Within ML-r2SCAN+rVV10 with HSE06 band edges, an aluminum substitutional on zinc (Al<sub>Zn</sub>) in ordered ZnTe<sub>0.25</sub>Se<sub>0.75</sub> (space group R3m) (Δμ at the growth limit of lowest defect ΔH<sub>f</sub>) (remark: further charges may be stable) is found to have a formation energy for E<sub>F</sub> in the middle of the band gap of 0.14 eV.
Hydrogen at an interstitial site (H<sub>i</sub>) in ordered Mg<sub>0.75</sub>Zn<sub>0.25</sub>O (space group Cm) was studied in an ML model of the study of a defect (r2SCAN, against HSE06's band edges) (remark: further charges may be stable), where its formation energy of the defect with the Fermi level at mid-gap, under growth conditions that favour it equals 0.85 eV.
Within an ML model of the study of a defect (r2SCAN, against HSE06's band edges), copper at an interstitial site (Cu<sub>i</sub>) in X1-La<sub>2</sub>SiO<sub>5</sub> (remark: further charges may be stable) is found to have a formation energy of the defect with the Fermi level at mid-gap, under growth conditions that favour it of 2.21 eV.
Within an ML model of the study of a defect (r2SCAN, against HSE06's band edges, with one trapped carrier's self-interaction removed), a tantalum vacancy (V<sub>Ta</sub>) in Mg<sub>5</sub>Ta<sub>4</sub>O<sub>15</sub> (space group P1) (remark: further charges may be stable) is found to have a formation energy of the defect with the Fermi level at mid-gap, under growth conditions that favour it of 5.23 eV.
A cadmium vacancy (V<sub>Cd</sub>) in Hg<sub>2</sub>CdGeSe<sub>2</sub>S<sub>2</sub> (space group Fmm2) (Δμ at the growth limit of lowest defect ΔH<sub>f</sub>) was studied in ML-r2SCAN with HSE06 band edges (remark: further charges may be stable), where its formation energy for E<sub>F</sub> in the middle of the band gap equals 1.15 eV.
Within an ML model of the study of a defect (r2SCAN+rVV10, against HSE06's band edges), tungsten at an interstitial site (W<sub>i</sub>) in Bi<sub>4</sub>As<sub>2</sub>S<sub>3</sub> (space group P-3m1) (remark: further charges may be stable) is found to have a formation energy of the defect with the Fermi level at mid-gap, under growth conditions that favour it of 0.78 eV.
Within ML-r2SCAN with HSE06 band edges, a fluorine substitutional on oxygen (F<sub>O</sub>) in ordered inverse spinel Mg<sub>2</sub>TiO<sub>4</sub> (Δμ at the growth limit of lowest defect ΔH<sub>f</sub>) (remark: further charges may be stable) is found to have a formation energy for E<sub>F</sub> in the middle of the band gap of -1.13 eV.
A silicon vacancy (V<sub>Si</sub>) in SiAs<sub>2</sub>Se<sub>5</sub> (space group P2<sub>1</sub>/m) (Δμ at the growth limit of lowest defect ΔH<sub>f</sub>) was studied in ML-r2SCAN+rVV10 with HSE06 band edges (remark: further charges may be stable), where its formation energy for E<sub>F</sub> in the middle of the band gap equals 0.80 eV.
Within ML-r2SCAN with HSE06 band edges, a selenium substitutional on bromine (Se<sub>Br</sub>) in Rb<sub>2</sub>MgBr<sub>4</sub> (space group Cmmm) (Δμ at the growth limit of lowest defect ΔH<sub>f</sub>) (remark: further charges may be stable) is found to have a formation energy for E<sub>F</sub> in the middle of the band gap of 0.91 eV.
A silicon substitutional on gallium (Si<sub>Ga</sub>) in BeZnGa<sub>2</sub>As<sub>2</sub>Te<sub>2</sub> (space group P2) was studied in an ML model of the study of a defect (r2SCAN, against HSE06's band edges) (remark: further charges may be stable), where its formation energy of the defect with the Fermi level at mid-gap, under growth conditions that favour it equals 0.78 eV.
Within an ML model of the study of a defect (r2SCAN, against HSE06's band edges, with one trapped carrier's self-interaction removed), interstitial Rh in Al2Mo3O12 (space group Pbcn) (remark: further charges may be stable) is found to have a formation energy of the defect with the Fermi level at mid-gap, under growth conditions that favour it of 2.73 eV.
Within an ML model of the study of a defect (r2SCAN+rVV10, against HSE06's band edges), a nickel substitutional on beryllium (Ni<sub>Be</sub>) in MgBe<sub>6</sub>Cd<sub>2</sub>Se<sub>9</sub> (space group P312) (remark: further charges may be stable) is found to have a formation energy of the defect with the Fermi level at mid-gap, under growth conditions that favour it of 0.36 eV.
Within ML-r2SCAN with HSE06 band edges, an oxygen vacancy (V<sub>O</sub>) in TiTaSbO<sub>6</sub> (space group Pna2<sub>1</sub>) (Δμ at the growth limit of lowest defect ΔH<sub>f</sub>) (remark: further charges may be stable) is found to have a formation energy for E<sub>F</sub> in the middle of the band gap of 0.88 eV.
Within an ML model of the study of a defect (r2SCAN+rVV10, against HSE06's band edges), an iron substitutional on antimony (Fe<sub>Sb</sub>) in BiSb<sub>7</sub>Te<sub>12</sub> (space group C2/m) (remark: further charges may be stable) is found to have a formation energy of the defect with the Fermi level at mid-gap, under growth conditions that favour it of 0.38 eV.
A chlorine substitutional on silicon (Cl<sub>Si</sub>) in SiC (space group P6<sub>3</sub>mc) was studied in an ML model of the study of a defect (r2SCAN, against HSE06's band edges) (remark: further charges may be stable), where its formation energy of the defect with the Fermi level at mid-gap, under growth conditions that favour it equals 7.67 eV.
A molybdenum substitutional on yttrium (Mo<sub>Y</sub>) in weberite-type Y<sub>3</sub>TaO<sub>7</sub> (space group C222<sub>1</sub>) was studied in an ML model of the study of a defect (r2SCAN, against HSE06's band edges) (remark: further charges may be stable), where its formation energy of the defect with the Fermi level at mid-gap, under growth conditions that favour it equals 0.57 eV.
Interstitial barium (Ba<sub>i</sub>) in BaCuScS<sub>3</sub> (space group Cmcm) (Δμ at the growth limit of lowest defect ΔH<sub>f</sub>) was studied in ML-r2SCAN with HSE06 band edges (remark: further charges may be stable), where its formation energy for E<sub>F</sub> in the middle of the band gap equals 6.04 eV.
Cobalt at an interstitial site (Co<sub>i</sub>) in ordered Sn<sub>0.5</sub>Ge<sub>0.5</sub>Se<sub>2</sub> (space group Cmmm) was studied in an ML model of the study of a defect (r2SCAN, against HSE06's band edges) (remark: further charges may be stable), where its formation energy of the defect with the Fermi level at mid-gap, under growth conditions that favour it equals 0.34 eV.
A niobium vacancy (V<sub>Nb</sub>) in HfNb<sub>3</sub>O<sub>6</sub> (space group R3m) (Δμ at the growth limit of lowest defect ΔH<sub>f</sub>) was studied in ML-r2SCAN with HSE06 band edges (remark: further charges may be stable), where its formation energy for E<sub>F</sub> in the middle of the band gap equals 3.05 eV.
Interstitial Al in RbLiSi2O5 (space group P21) was studied in an ML model of the study of a defect (r2SCAN, against HSE06's band edges) (remark: further charges may be stable), where its formation energy of the defect with the Fermi level at mid-gap, under growth conditions that favour it equals 2.37 eV.
Within an ML model of the study of a defect (r2SCAN, against HSE06's band edges), Al on Zr's site in Zr3N4 (space group Pnma) (remark: further charges may be stable) is found to have a formation energy of the defect with the Fermi level at mid-gap, under growth conditions that favour it of 2.18 eV.
Within an ML model of the study of a defect (r2SCAN, against HSE06's band edges, with one trapped carrier's self-interaction removed), copper at an interstitial site (Cu<sub>i</sub>) in Zn<sub>3</sub>W<sub>2</sub>O<sub>9</sub> (space group C2) (remark: further charges may be stable) is found to have a formation energy of the defect with the Fermi level at mid-gap, under growth conditions that favour it of 0.66 eV.
N on Se's site in SbAs3Se6 (space group P21/m) (in the growth that favours it most) was studied in ML-r2SCAN+rVV10 with HSE06 band edges (remark: further charges may be stable), where its formation energy for E<sub>F</sub> in the middle of the band gap equals 2.17 eV.
Er on Ba's site in Ba5Pt2O9 (space group P321) (in the growth that favours it most) was studied in ML-r2SCAN with HSE06 band edges (remark: further charges may be stable), where its formation energy for E<sub>F</sub> in the middle of the band gap equals 1.17 eV.